Estimates, from a fitted model

Each compound, then its ML-estimated direct gap [electron volts]
Hf1 Na2 S3 is 3.21
Ir0.5Sn0.5O2 is 1.28
Ca2Pd0.1Ir0.9O4 is 0.83